# A fitted model's guesses for real and hypothetical materials

We ran ML-r2SCAN on In5As3Se3 (No. 25) and found that its mean lattice thermal conductivity with one isotope of each element at 300 K by the Boltzmann equation in r2SCAN is 3.5 W/(m K). When RuTl3P16 (No. 4) is calculated with ML-r2SCAN, the mean lattice thermal conductivity with one isotope of each element at 300 K by the Boltzmann equation in r2SCAN is 0.64 W/(m K). We ran ML-r2SCAN+rVV10 on delta-aluminum oxyhydroxide (No. 31) and found that its mean lattice thermal conductivity with one isotope of each element at 300 K by the Boltzmann equation in r2SCAN is 33 W/(m K). We ran ML-r2SCAN on PbTb2Mg2O7 (No. 15) (temperature: 300) and found that its mean lattice thermal conductivity with one isotope of each element at 300 K by the Boltzmann equation in r2SCAN is 3.04 W/(m K). We ran ML-r2SCAN+rVV10 on barium triselenide (No. 18) (at 300 kelvin) and found that its isotopically pure lattice thermal conductivity is 0.84 W/(m K). When SrMg3O4 (No. 12) (temperature: 300) is calculated with ML-r2SCAN, the mean lattice thermal conductivity with one isotope of each element at 300 K by the Boltzmann equation in r2SCAN is 5.0 W/(m K). When Y2TeO6 (No. 14) (at 300 kelvin) is calculated with ML-r2SCAN, the isotopically pure lattice thermal conductivity is 4.4 W/(m K). When ordered BeSn0.5Ge0.5Sb2 (No. 82) (at 300 kelvin) is calculated with ML-r2SCAN, the isotopically pure lattice thermal conductivity is 24.5 W/(m K). When Mg2BeCdS4 (P-421c) is calculated with ML-r2SCAN, the mean lattice thermal conductivity with one isotope of each element at 300 K by the Boltzmann equation in r2SCAN is 11.2 W/(m K). When BeCdZn2P8 (No. 201) is calculated with ML-r2SCAN+rVV10, the mean lattice thermal conductivity with one isotope of each element at 300 K by the Boltzmann equation in r2SCAN is 3.4 W/(m K). When BaSc2TiN4 (R3c) (at 300 K) is calculated with ML-r2SCAN, the isotopically pure lattice thermal conductivity is 6.1 W/(m K). We ran ML-r2SCAN+U on LaFe3(BS3)4 (No. 4) (at 300 kelvin) and found that its isotopically pure lattice thermal conductivity is 2.24 W/(m K). When CuAl2S3I (No. 1) (temperature: 300) is calculated with ML-r2SCAN, the mean lattice thermal conductivity with one isotope of each element at 300 K by the Boltzmann equation in r2SCAN is 3.04 W/(m K). When FrCsSnAs2 (No. 59) (at 300 kelvin) is calculated with ML-r2SCAN, the isotopically pure lattice thermal conductivity is 0.48 W/(m K). We ran ML-r2SCAN on nickel chromate (No. 88) (at 300 kelvin) and found that its isotopically pure lattice thermal conductivity is 4.9 W/(m K). We ran ML-r2SCAN+rVV10 on GaBiTeBr4 (No. 58) (at 300 kelvin) and found that its isotopically pure lattice thermal conductivity is 0.42 W/(m K). When ordered Ge0.125Si0.875C (No. 115) (temperature: 300) is calculated with ML-r2SCAN, the mean lattice thermal conductivity with one isotope of each element at 300 K by the Boltzmann equation in r2SCAN is 284 W/(m K). We ran ML-r2SCAN on KScO2 (Pna21) (temperature: 300) and found that its mean lattice thermal conductivity with one isotope of each element at 300 K by the Boltzmann equation in r2SCAN is 2.53 W/(m K). We ran ML-r2SCAN+rVV10 on In3AsS6 (P-1) and found that its mean lattice thermal conductivity with one isotope of each element at 300 K by the Boltzmann equation in r2SCAN is 1.31 W/(m K). When ordered Cs0.5K0.25Rb0.25NaTe (No. 99) is calculated with ML-r2SCAN+rVV10, the mean lattice thermal conductivity with one isotope of each element at 300 K by the Boltzmann equation in r2SCAN is 0.95 W/(m K). We ran ML-r2SCAN on CdSi3CN6 (No. 160) (at 300 kelvin) and found that its isotopically pure lattice thermal conductivity is 19.7 W/(m K). We ran ML-r2SCAN on BaSb2B2O7 (No. 155) (at 300 kelvin) and found that its isotopically pure lattice thermal conductivity is 1.96 W/(m K). When CaHgZn2S4 (Cmme) is calculated with ML-r2SCAN+rVV10, the mean lattice thermal conductivity with one isotope of each element at 300 K by the Boltzmann equation in r2SCAN is 1.21 W/(m K). We ran ML-r2SCAN+rVV10 on MgBe3Te2Se2 (Pmn21) (temperature: 300) and found that its mean lattice thermal conductivity with one isotope of each element at 300 K by the Boltzmann equation in r2SCAN is 23.3 W/(m K).